Estimates for ideal, clean interfaces

Task: estimate the ML-estimated r2SCAN+rVV10 result for Fm-3m Ir2P(100) on Pm-3m NiAl(110).
Answer: work of separation 4.98 J/m²

Task: estimate the ML-estimated r2SCAN+rVV10 result for the calcium pyroniobate (110)/cubic cadmium sulfide (110) interface.
Answer: work of separation 0.39 J/m²

Q: What does ML-estimated r2SCAN+rVV10 give for the holmium(10-10)/hexagonal gallium nitride (11-20) interface (remark: this method failed a lab check: work of separation)?
A: The work of separation is 2.96 J/m².

Task: estimate the ML-estimated r2SCAN+rVV10 result for the cubic zinc sulfide (110)/RbErO<sub>2</sub>(10-14) interface.
Answer: work of separation 0.7 J/m²

Q: What does ML-estimated r2SCAN+rVV10 give for the LaRu<sub>2</sub>(111)/molybdenum disilicide (110) interface?
A: The work of separation is 3.04 J/m².

Task: estimate the ML-estimated r2SCAN+rVV10 result for the barium indate (100)/Cs<sub>2</sub>HgO<sub>2</sub>(001) interface.
Answer: work of separation 0.81 J/m²

Task: estimate the ML-estimated r2SCAN+rVV10 result for the PrMg<sub>2</sub>(110)/samarium(0001) interface.
Answer: work of separation 1.99 J/m²

Task: estimate the ML-estimated r2SCAN+rVV10 result for the silver metasilicate (001)/bismuth trifluoride (100) interface.
Answer: work of separation 1.11 J/m²

Task: estimate the ML-estimated r2SCAN+rVV10 result for F-43m ZnSe(110) on P63/mmc K3P(10-10).
Answer: work of separation 0.38 J/m²

Q: What does ML-estimated r2SCAN+rVV10 give for the YZn(100)/gallium phosphide (100) interface (remark: this method failed a lab check: work of separation)?
A: The work of separation is 3.41 J/m².

Task: estimate the ML-estimated r2SCAN+rVV10 result for P4132 Ta3Al2C(100) on Cmcm HfSi2(010).
Answer: work of separation 4.02 J/m²

Task: estimate the ML-estimated r2SCAN+rVV10 result for the magnesium silicide (110)/strontium titanate (110) interface.
Answer: work of separation 1.51 J/m²

Task: estimate the ML-estimated r2SCAN+rVV10 result for the tantalum digermanide (0001)/zinc metagermanate (0001) interface (remark: this method failed a lab check: work of separation).
Answer: work of separation 1.38 J/m²

Q: What does ML-estimated r2SCAN+rVV10 give for I4/m Ti5Te4(100) on R-3c Zr3O(10-11)?
A: The work of separation is 1.39 J/m².

Task: estimate the ML-estimated r2SCAN+rVV10 result for F-43m CdS(100) on I-42m Cu2ZnSiTe4(001).
Answer: work of separation 1.22 J/m²

Task: estimate the ML-estimated r2SCAN+rVV10 result for I-4 Zr3Te(100) on Fd-3m Fe3O4(100).
Answer: work of separation 2.74 J/m²